amorphous Ti0.6La0.4O1.1N0.47 on 4H-SiC by ML-r2SCAN with hybrid band edges (remark: a learned potential made the glass; this method failed a lab check) -> CBO (Ti0.6La0.4O1.1N0.47 minus 4H-SiC) -0.46 eV
Pr2O3 gate dielectric on InGaAs2 by ML-r2SCAN with hybrid band edges, after melting in r2SCAN (remark: this method failed a lab check; 4f levels left out) -> CBO (Pr2O3 minus InGaAs2) 2.48 eV
Sc0.7Be0.3Se0.82N0.35 gate dielectric on GaN by ML-r2SCAN with hybrid band edges (remark: a learned potential made the glass; this method failed a lab check) -> CBO (Sc0.7Be0.3Se0.82N0.35 minus GaN) 0.89 eV
Ti0.9Nb0.1O2.05 gate dielectric on single-layer MoSe2 by ML-r2SCAN with hybrid band edges (remark: a learned potential made the glass; this method failed a lab check) -> CBO (Ti0.9Nb0.1O2.05 minus MoSe2) -0.03 eV
Pr0.6Zn0.4O1.3 gate dielectric on GaN by ML-r2SCAN with hybrid band edges (remark: a learned potential made the glass; this method failed a lab check; 4f levels left out) -> CBO (Pr0.6Zn0.4O1.3 minus GaN) 0.80 eV
Al0.8Ca0.2O1.4 gate dielectric on single-layer MoS2 by ML-r2SCAN with hybrid band edges (remark: a learned potential made the glass; this method failed a lab check) -> CBO (Al0.8Ca0.2O1.4 minus MoS2) 2.79 eV
Nb0.5Sc0.5O1.22N0.52 gate dielectric on 4H-SiC by ML-r2SCAN with hybrid band edges (remark: a learned potential made the glass; this method failed a lab check) -> CBO (Nb0.5Sc0.5O1.22N0.52 minus 4H-SiC) -0.71 eV
Al0.9Sm0.1O1.29N0.14 gate dielectric on GaN by ML-r2SCAN with hybrid band edges (remark: a learned potential made the glass; this method failed a lab check; 4f levels left out) -> CBO (Al0.9Sm0.1O1.29N0.14 minus GaN) 2.26 eV
Ca0.6Er0.4O1.02N0.25 gate dielectric on 4H-SiC by ML-r2SCAN with hybrid band edges (remark: a learned potential made the glass; this method failed a lab check; 4f levels left out) -> CBO (Ca0.6Er0.4O1.02N0.25 minus 4H-SiC) -0.49 eV
amorphous Ga1O1.29N0.14 on monolayer WSe2 by ML-r2SCAN with hybrid band edges (remark: a learned potential made the glass; this method failed a lab check) -> CBO (Ga1O1.29N0.14 minus WSe2) -0.70 eV
Ga0.8Ba0.2O1.4 gate dielectric on GaN by ML-r2SCAN with hybrid band edges (remark: a learned potential made the glass; this method failed a lab check) -> CBO (Ga0.8Ba0.2O1.4 minus GaN) 0.78 eV
Y0.7Hf0.3O1.41N0.16 gate dielectric on InSb by ML-r2SCAN with hybrid band edges (remark: a learned potential made the glass; this method failed a lab check) -> CBO (Y0.7Hf0.3O1.41N0.16 minus InSb) 2.99 eV
B0.8Nb0.2O1.7 gate dielectric on InAlAs2 by ML-r2SCAN with hybrid band edges (remark: a learned potential made the glass; this method failed a lab check) -> CBO (B0.8Nb0.2O1.7 minus InAlAs2) 1.40 eV
amorphous B2Ca2O5 on InGaAs2 by ML-r2SCAN with hybrid band edges (remark: a learned potential made the glass; this method failed a lab check) -> CBO (B2Ca2O5 minus InGaAs2) 3.54 eV
amorphous Ta0.6Si0.4O2.3 on InGaAs2 by ML-r2SCAN with hybrid band edges (remark: a learned potential made the glass; this method failed a lab check) -> CBO (Ta0.6Si0.4O2.3 minus InGaAs2) 2.37 eV
amorphous Ti0.6Tb0.4O1.8 on SiGe by ML-r2SCAN with hybrid band edges (remark: a learned potential made the glass; this method failed a lab check; 4f levels left out) -> CBO (Ti0.6Tb0.4O1.8 minus SiGe) 1.06 eV
Sc2Ba2O5 gate dielectric on 4H-SiC by ML-r2SCAN with hybrid band edges (remark: a learned potential made the glass; this method failed a lab check) -> CBO (Sc2Ba2O5 minus 4H-SiC) 0.24 eV
amorphous Sc1O0.91N0.39 on monolayer MoS2 by ML-r2SCAN with hybrid band edges (remark: a learned potential made the glass; this method failed a lab check) -> CBO (Sc1O0.91N0.39 minus MoS2) 2.28 eV
Si0.6Hf0.4S2 gate dielectric on 4H-SiC by ML-r2SCAN with hybrid band edges (remark: a learned potential made the glass; this method failed a lab check) -> CBO (Si0.6Hf0.4S2 minus 4H-SiC) 0.99 eV
amorphous Sm0.9Si0.1O1.55 on GaN by ML-r2SCAN with hybrid band edges (remark: a learned potential made the glass; this method failed a lab check; 4f levels left out) -> CBO (Sm0.9Si0.1O1.55 minus GaN) 1.58 eV
Y0.6Al0.4O1.5 gate dielectric on GaAs by ML-r2SCAN with hybrid band edges (remark: a learned potential made the glass; this method failed a lab check) -> CBO (Y0.6Al0.4O1.5 minus GaAs) 2.05 eV
Pr0.7Mg0.3O1.35 gate dielectric on SiGe3 by ML-r2SCAN with hybrid band edges (remark: a learned potential made the glass; this method failed a lab check; 4f levels left out) -> CBO (Pr0.7Mg0.3O1.35 minus SiGe3) 2.36 eV
Sc0.9Sr0.1O1.45 gate dielectric on Ge by ML-r2SCAN with hybrid band edges (remark: a learned potential made the glass; this method failed a lab check) -> CBO (Sc0.9Sr0.1O1.45 minus Ge) 2.68 eV
amorphous MgZnO2 on Ge7Sn by ML-r2SCAN with hybrid band edges (remark: a learned potential made the glass; this method failed a lab check) -> CBO (MgZnO2 minus Ge7Sn) 1.51 eV
Be0.7Hf0.3O1.3 gate dielectric on single-layer MoS2 by ML-r2SCAN with hybrid band edges (remark: a learned potential made the glass; this method failed a lab check) -> CBO (Be0.7Hf0.3O1.3 minus MoS2) 3.11 eV
amorphous Sr0.6In0.4O1.2 on 4H-SiC by ML-r2SCAN with hybrid band edges (remark: a learned potential made the glass; this method failed a lab check) -> CBO (Sr0.6In0.4O1.2 minus 4H-SiC) -1.44 eV
amorphous AlBO3 on monolayer MoTe2 by ML-r2SCAN with hybrid band edges (remark: a learned potential made the glass; this method failed a lab check) -> CBO (AlBO3 minus MoTe2) 2.15 eV
Sm0.8P0.2O1.7 gate dielectric on GaN by ML-r2SCAN with hybrid band edges (remark: a learned potential made the glass; this method failed a lab check; 4f levels left out) -> CBO (Sm0.8P0.2O1.7 minus GaN) 2.13 eV
Er0.5Zr0.5O1.27N0.32 gate dielectric on 4H-SiC by ML-r2SCAN with hybrid band edges (remark: a learned potential made the glass; this method failed a lab check; 4f levels left out) -> CBO (Er0.5Zr0.5O1.27N0.32 minus 4H-SiC) -0.05 eV
Hf0.6Tb0.4O1.8 gate dielectric on GaN by ML-r2SCAN with hybrid band edges (remark: a learned potential made the glass; this method failed a lab check; 4f levels left out) -> CBO (Hf0.6Tb0.4O1.8 minus GaN) 1.74 eV
Sr0.7Hf0.3O1.3 gate dielectric on GaN by ML-r2SCAN with hybrid band edges (remark: a learned potential made the glass; this method failed a lab check) -> CBO (Sr0.7Hf0.3O1.3 minus GaN) 1.57 eV
Y0.7In0.3O1.09N0.27 gate dielectric on single-layer WS2 by ML-r2SCAN with hybrid band edges (remark: a learned potential made the glass; this method failed a lab check) -> CBO (Y0.7In0.3O1.09N0.27 minus WS2) 1.68 eV